ML estimates for possibly hypothetical materials (not simulated directly):

| Compound | Symmetry | Functional | Remark | Predicted minimum direct energy gap [eV] |
|---|---|---|---|---|
| rhombohedral Au3K2S2I | No. 166 | ML-DFT-r2SCAN | - | 2.32 |
| rhombohedral ReRaF6 | No. 148 | ML-DFT-HSE06 | - | 4.30 |
| triclinic Tb7As3Se6 | No. 1 | ML-DFT-HSE06 | 4f levels left out | 1.03 |
| tetragonal NaCaBF4SO4 | No. 119 | ML-DFT-HSE06 | - | 8.39 |
| Li4Cu2SbAsS8 | P1 | ML-DFT-r2SCAN | - | 1.33 |
| monoclinic Ru4Co2O11 | No. 11 | ML-r²SCAN+U | - | 0.45 |
| monoclinic MoNiCa2O6 | No. 14 | ML-r²SCAN+U | - | 2.53 |
| Bi12In19GaO48 | R-3 | ML-r²SCANh | - | 3.67 |
| Ca3PbBr8 | R-3m | ML-DFT-HSE06 | - | 4.49 |
| Cs5HfTiF13 | P3m1 | ML-DFT-HSE06 | - | 5.85 |
| orthorhombic Cd2GeSe3 | No. 36 | ML-DFT-HSE06 | - | 1.70 |
| monoclinic ZrK2O3 | No. 4 | ML-DFT-r2SCAN | - | 4.33 |